Surrogate-model predictions

estimated r2SCAN+rVV10 gives fcc Cu(111) on a hcp Tl(101̄0) substrate a work of separation per unit area of 1.74 J/m^2.
estimated r2SCAN+rVV10 predicts that monoclinic HfTe₃(001) on a fcc Pt(100) substrate has a work of separation per unit area of 1.89 J/m^2.
estimated r2SCAN+rVV10 predicts that β-Mo₂N(100) on an orthorhombic ZrGe₂(021) substrate has a work of separation per unit area of 2.49 J/m^2.
estimated r2SCAN+rVV10 gives Fm-3m NiSi2(111) on R-3m KErTe2(11-20) (remark: this method failed a lab check: work of separation) a work of separation per unit area of 0.79 J/m^2.
estimated r2SCAN+rVV10 gives Pnma Pt2Ge3(100) on R-3m Ba3Nb2O8(0001) (remark: this method failed a lab check: work of separation) a work of separation per unit area of 0.71 J/m^2.
estimated r2SCAN+rVV10 predicts that rhombohedral Ni₃Se₂(011̄2) on an orthorhombic antiperovskite Sr₃SiO(100) substrate (remark: this method failed a lab check: work of separation) has a work of separation per unit area of 1.55 J/m^2.
estimated r2SCAN+rVV10 gives Pm-3m NiAl(110) on I4/mcm Ta2B(001) a work of separation per unit area of 3.95 J/m^2.
estimated r2SCAN+rVV10 predicts that monoclinic Ni₃Sn₄(001) on a delafossite PtCoO₂(0001) substrate has a work of separation per unit area of 4.43 J/m^2.
estimated r2SCAN+rVV10 predicts that fcc Co(100) on a cubic TiN(100) substrate has a work of separation per unit area of 2.64 J/m^2.
estimated r2SCAN+rVV10 gives Sn(100) on C-ended Ti3AlC(001) (antiperovskite structure) (remark: this method has passed no lab check, and failed one on pairs that react) an interface separation energy of 2.14 J/m^2.
estimated r2SCAN+rVV10 gives rhombohedral SnSb₂Te₄(0001) on a hexagonal CdSe(0001)A substrate a work of separation per unit area of 0.2 J/m^2.
estimated r2SCAN+rVV10 predicts that hcp Os(101̄0) on an orthorhombic Bi₂SiO₅(110) substrate (remark: this method failed a lab check: work of separation) has a work of separation per unit area of 1.89 J/m^2.
estimated r2SCAN+rVV10 gives tetragonal Nb₅Se₄(100) on a cubic BeS(110) substrate (remark: this method failed a lab check: work of separation) a work of separation per unit area of 0.67 J/m^2.
estimated r2SCAN+rVV10 predicts that P21212 Pd7Se4(100) on I41md TaAs(001) has a work of separation per unit area of 3.56 J/m^2.
estimated r2SCAN+rVV10 predicts that tetragonal TiAl₃(112) on a tetragonal Pt₃Ge(112) substrate has a work of separation per unit area of 3.92 J/m^2.
estimated r2SCAN+rVV10 predicts that rhombohedral MoB₂(101̄4) on an orthorhombic BaCl₂(001) substrate (remark: this method failed a lab check: work of separation) has a work of separation per unit area of 0.83 J/m^2.